# Output of a DFT surrogate

[ML-DFT (r2SCAN)] amorphous Co73Nb17Si10 (remark: a learned potential made the glass; the modulus is about 15% above a fully relaxed glass's): Young modulus = 166 GPa
[ML-DFT (r2SCAN)] intermetallic Lu2PtGa3 (space group P3m1, #156), (01-12) slab: surface energy = 1.4 J/m²
[ML-DFT (r2SCAN)] O-doped Ir at 500 K: free energy of grain boundary segregation = -1.4 eV
[ML-r²SCAN+rVV10 with HSE06 band edges] V(110) contact to ML GaS (remark: this method failed a lab check): Schottky barrier height for electrons = 1.5 eV
[ML-r²SCAN+rVV10] I4/mcm Mo2B(101) on I4/mmm NbGa3(001) (remark: this method failed a lab check): separation work = 4.1 J/m²
[ML-DFT (r2SCAN)] TiSn(BO3)2 (space group P21/m, #11): r2SCAN electronic dielectric constant = 4.5
[ML-DFT (r2SCAN)] intermetallic ScZrPt2 (space group Amm2, #38), (001) slab: work function = 3.6 eV
[ML-r²SCAN+rVV10 with HSE06 band edges] F-43m ZnSe(111)A on a Fm-3m Cs2PtCl6(111) substrate: valence band step from Cs2PtCl6 to ZnSe = 2.2 eV
[ML-r²SCAN+rVV10] Fd-3m NdMg2(100) on Cmce Ga(001) (remark: this method failed a lab check): separation work = 2.3 J/m²
[ML-r²SCAN+rVV10] amorphous Se61Hf30Zn9 oxide (remark: a learned potential made the glass): material density = 5.4 g/cm^3
[ML-r²SCAN+rVV10 with HSE06 band edges] P4/nmm SnO(001) on an I-4 ZnAl2Se4(100) substrate: valence band step from ZnAl2Se4 to SnO = 2.8 eV
[ML-r²SCAN with HSE06 band edges] Mg/α-Ga2O3(0001) stack (remark: this method failed a lab check): Schottky barrier height for electrons = -0.2 eV
[ML-r²SCAN+rVV10] IrH2Br6 (space group P-1, #2): predicted band gap = 0.1 eV
[an ML model of the study of adsorption in HSE06+D4 (starting from r²SCAN's structures)] hafnium niobium germanide (Hf3Nb2Ge3) (space group P63/mcm, #193), (0001) slab: HSE06+D4 adsorption energy of hydrogen = -1.7 eV
[ML-r²SCAN and r²SCAN+rVV10] SbOF3 (space group Immm, #71): low-frequency dielectric constant = 6.2
[ML-r²SCAN+rVV10] RuAl(110) on YSi(010) (CrB structure) (remark: this method failed a lab check): ideal work of separation (W_sep) = 2.8 J/m²
[ML-DFT (r2SCAN)] Sc2Cu2Mo3WO16 (space group C2/c, #15): hole effective mass mp* = 6 m_0
[ML-r²SCAN+rVV10] Na(110) on Mo2B(101) (CuAl2 type) (remark: this method failed a lab check): ideal work of separation (W_sep) = 1.5 J/m²
[ML-DFT (r2SCAN)] body-centered cubic molybdenum, dilute-limit Ti incorporation: E_sol relative to the pure solute element = -1.0 eV
[ML-r²SCAN+rVV10] Cmcm VB(010) on I41/amd Mg2NF(101) (remark: this method failed a lab check): separation work = 2.0 J/m²
[ML-hybrid DFT (HSE06)] CaSe (calcium selenide) (space group Fm-3m, #225), N_Se defect (remark: further charges may be stable): acceptor level (−/0) above Ev = 0.9 eV
[ML-DFT (r2SCAN)] Y3AlSi5ON10 (space group P-1, #2), neutral Vac_O defect, O-rich conditions: defect formation energy = 5.9 eV
[ML-r²SCAN+U] Li2Cu2TeO6 (space group C2/m): predicted band gap = 2.2 eV
[ML-DFT (r2SCAN)] potassium niobium oxide (K5NbO5) (space group P4/mmm, #123): B0 = 38 GPa
[ML-DFT (r2SCAN)] Sc2TiCu3 (space group R-3m), (01-12) surface: surface energy = 1.7 J/m²
[ML-r²SCAN+rVV10] GdBiSbO6 (space group P2/c, #13): predicted band gap = 0.3 eV
[ML-r²SCAN on a learned potential's paths] Lu2O3 (space group Ia-3), Lu migration by the vacancy mechanism, charge: 3, path: the easiest: diffusion energy barrier = 2.5 eV
[ML-r²SCAN+D3] amorphous Sb4Si16S49Te31 (remark: a learned potential made the glass): formation energy = -0.3 eV/atom
[ML-DFT (r2SCAN)] ZnSiN2 (zinc silicon nitride) (space group I-42d, #122): low-frequency dielectric constant = 9
[ML-r²SCAN+rVV10] Mg2CdO2Cl2 (space group C2/m, #12), (201) slab, from the bulk band edges: VBM depth below vacuum = 7.1 eV
[ML-hybrid DFT (HSE06)] Al2PI2Br (space group I-42d): predicted band gap = 3.2 eV
[ML-r²SCAN+U] TaGeF6 (space group R-3, #148), neutral Vac_Ge defect, Ge-rich conditions: defect formation energy = -0.2 eV